Predictions of a model fitted to DFT:

Compound & Symmetry & Case & Functional & Remark & Result \\
\hline
CdGaPS & P3m1, No. 156 & - & ML-DFT (r2SCAN) & - & bulk modulus K 72 GPa \\
manganese metal & P4$_1$32, No. 213 & dilute Ti dopant & ML-DFT (r2SCAN) & - & solution enthalpy referenced to the pure solute element -0.20 eV \\
interface between Sr(111) and corundum-structured Ga$_2$O$_3$(0001) & - & - & ML-r²SCAN+rVV10 with HSE06 band edges & - & Φ$_{Bn}$ 0.13 eV \\
Cd$_2$CoO$_4$ & Fd$\bar{3}$m, No. 227 & - & ML-r²SCAN+U & without LO-TO splitting & top zone-centre optical mode 641 cm⁻¹ \\
glassy As$_{55}$Te$_{27}$Se$_{18}$ (at.%) & - & - & ML-r²SCAN with HSE06's shift & a learned potential made the glass; this method failed a lab check & predicted Tauc bandgap E$_g$ 0.88 eV \\
Hf$_4$Pt$_2$C & Fd$\bar{3}$m, No. 227 & (111) face & ML-DFT (r2SCAN) & - & surface energy per unit area 2.24 J/m2 \\
Rb$_5$As$_4$ & C2/m, No. 12 & - & ML-DFT (r2SCAN) & - & ΔE$_f$ -0.59 eV per atom \\
glassy (SnO$_2$)$_{0.667}$(In$_2$O$_3$)$_{0.193}$(Ga$_2$O$_3$)$_{0.14}$ & - & - & ML-r²SCAN+rVV10 & a learned potential made the glass & ΔE$_f$ -1.81 eV per atom \\